These calculated values have been blurred a little, so none is exact

Crystal, Space group, System, Method, Remark, Result
diamond cubic Si, Fd-3m, complex of a substitutional Pt dopant and a substitutional Te dopant (PtSi–TeSi), approximate HSE06 hybrid DFT, -, binding energy (positive if they attract) (between neutral defects) 1.17 eV
wurtzite AlN, P63mc, complex of Be at the Al position and Mg at the Al position (BeAl–MgAl), approximate HSE06 hybrid DFT, -, binding energy (positive if they attract) (Be_Al(-1) + Mg_Al(-1) → Be_Al–Mg_Al(-2)) -0.66 eV
α-Al2O3, R-3c, C on Al's site next to Si on Al's site, approximate HSE06 hybrid DFT, C_Al–Si_Al(-4) can rearrange into a lower defect; C_Al–Si_Al(-4) has rearranged away from the named sites; the host may rearrange around C_Al–Si_Al(-4); C_Al–Si_Al(-4) may not be converged; the host may rearrange around C_Al(-3), binding energy (positive if they attract) (C_Al(-3) + Si_Al(-1) → C_Al–Si_Al(-4)) 2.63 eV
alpha-quartz O2Si, P3221, complex of B at the Si position and N at the O position (BSi–NO), approximate HSE06 hybrid DFT, -, binding energy (positive if they attract) (between neutral defects) 2.02 eV
monoclinic HfO2, -, complex of F at the O position and Lu at the Hf position (FO–LuHf), approximate HSE06 hybrid DFT, -, binding energy (positive if they attract) (F_O(+1) + Lu_Hf(-1) → F_O–Lu_Hf(0)) 0.61 eV
4H-CSi, -, complex of As at the Si position and Ga at the Si position (AsSi–GaSi), approximate HSE06 hybrid DFT, -, binding energy (positive if they attract) (Fermi level at the conduction band's bottom) 0.65 eV
hexagonal GaN, -, complex of B at the Ga position and S at the N position (BGa–SN), approximate HSE06 hybrid DFT, -, binding energy (positive if they attract) (between neutral defects) 0.88 eV